Crystal & Symmetry & System & Functional & Energy of formation [eV] \\
\hline
IrIn$_{3}$ & P6$_{3}$/mmc, No. 194 & neutral V$_{\mathrm{In}}$ defect, In-rich & ML-r2SCAN & 0.49 \\
KSr$_{3}$Ta$_{6}$O$_{19}$ & R3, No. 146 & neutral V$_{\mathrm{O}}$ defect, O-rich & ML-r2SCAN & -0.17 \\
ZnPdPt2O6 & Cmmm & neutral O vacancy, O-rich & ML-r2SCAN & 2.62 \\
Cu$_{2}$Au$_{6}$Zn & P4$_{2}$/mnm, No. 136 & neutral V$_{\mathrm{Cu}}$ defect, Cu-rich & ML-r2SCAN & 0.40 \\
Y$_{2}$CdO$_{4}$ & Cmce, No. 64 & neutral V$_{\mathrm{O}}$ defect, O-rich & ML-r2SCAN & 4.38 \\
FeBi2As & P4 & neutral Bi vacancy, Bi-rich & ML-r2SCAN & 0.77 \\
Rb$_{18}$Sr$_{2}$In$_{2}$Te$_{3}$Se$_{6}$O$_{5}$ & P$\bar{4}$m2, No. 115 & neutral V$_{\mathrm{O}}$ defect, O-rich & ML-r2SCAN+rVV10 & 4.25 \\
NpNiIr & P1, No. 1 & neutral V$_{\mathrm{Np}}$ defect, Np-rich & ML-r2SCAN & 3.02 \\
Na$_{2}$HgSnTeS$_{3}$ & Cm, No. 8 & neutral V$_{\mathrm{Na}}$ defect, Na-rich & ML-r2SCAN & 2.84 \\
Sc$_{2}$GaS & R$\bar{3}$m, No. 166 & neutral V$_{\mathrm{Ga}}$ defect, Ga-rich & ML-r2SCAN & 1.85 \\
Ba$_{2}$ZrTe$_{4}$ & P2$_{1}$/m, No. 11 & neutral V$_{\mathrm{Zr}}$ defect, Zr-rich & ML-r2SCAN+rVV10 & 4.63 \\
Ag2SnSe2S & Cmc21 & neutral Se vacancy, Se-rich & ML-r2SCAN+rVV10 & 1.04 \\
Ba$_{4}$Fe$_{2}$SbTe$_{5}$AsSe$_{5}$ & P3c1, No. 158 & neutral V$_{\mathrm{Ba}}$ defect, Ba-rich & ML-r2SCAN+rVV10 & 5.75 \\
CsRb$_{4}$GeO$_{3}$(NH)(NH$_{2}$) & P$\bar{1}$, No. 2 & neutral V$_{\mathrm{O}}$ defect, O-rich & ML-r2SCAN & 3.75 \\
Ba3AgCrN3 & P63/m & neutral Ag vacancy, Ag-rich & ML-r2SCAN & 0.31 \\
ordered Mg$_{0.25}$Zn$_{0.75}$S & R3c, No. 161 & neutral V$_{\mathrm{S}}$ defect, S-rich & ML-r2SCAN & 4.07 \\
In$_{2}$Te$_{3}$ & P6$_{1}$22, No. 178 & neutral V$_{\mathrm{In}}$ defect, In-rich & ML-r2SCAN & 2.29 \\
Ba2BiSbO6 & C2/m & neutral O vacancy, O-rich & ML-HSE06 & 3.58 \\
YZrN$_{2}$ & R$\bar{3}$m, No. 166 & neutral V$_{\mathrm{N}}$ defect, N-rich & ML-r2SCAN & 4.26 \\
AuPt$_{2}$ & Fd$\bar{3}$m, No. 227 & neutral V$_{\mathrm{Au}}$ defect, Au-rich & ML-r2SCAN & 0.72 \\
La$_{4}$NS$_{3}$I$_{3}$ & P6$_{3}$mc, No. 186 & neutral V$_{\mathrm{S}}$ defect, S-rich & ML-r2SCAN & 4.59 \\
Y$_{3}$Hf$_{5}$N$_{8}$ & R$\bar{3}$m, No. 166 & neutral V$_{\mathrm{N}}$ defect, N-rich & ML-r2SCAN & 4.01 \\
LiSbTe2 & R-3m & neutral Sb vacancy, Sb-rich & ML-r2SCAN+rVV10 & 1.42 \\
SrZnSn(PO$_{4}$)$_{2}$ & P$\bar{1}$, No. 2 & neutral V$_{\mathrm{O}}$ defect, O-rich & ML-r2SCAN & 4.40 \\
Ba2MgPtAu & P4/nmm & neutral Mg vacancy, Mg-rich & ML-r2SCAN & 1.27 \\
LaCu$_{4}$Al$_{8}$ & I4/mmm, No. 139 & neutral V$_{\mathrm{Al}}$ defect, Al-rich & ML-r2SCAN & 0.71 \\
Ca₂TlN & Cmcm & neutral N vacancy defect, N-rich & ML-r2SCAN & 1.35 \\
Zr$_{6}$CuAg$_{2}$ & P$\bar{6}$2m, No. 189 & neutral V$_{\mathrm{Cu}}$ defect, Cu-rich & ML-r2SCAN & 1.50 \\
Li$_{2}$Te$_{3}$ & C2/m, No. 12 & neutral V$_{\mathrm{Li}}$ defect, Li-rich & ML-r2SCAN+rVV10 & 2.21 \\
CuMoO$_{4}$ & P2/c, No. 13 & neutral V$_{\mathrm{Mo}}$ defect, Mo-rich & ML-r2SCAN & 11.82 \\
ordered SrZr$_{0.5}$Ti$_{0.5}$O$_{3}$ & Fm$\bar{3}$m, No. 225 & neutral V$_{\mathrm{Sr}}$ defect, Sr-rich & ML-r2SCAN & 9.26 \\
NaTl$_{3}$Ag$_{2}$Mg$_{2}$Cd$_{2}$S$_{10}$ & C222, No. 21 & neutral V$_{\mathrm{Ag}}$ defect, Ag-rich & ML-r2SCAN & 1.45 \\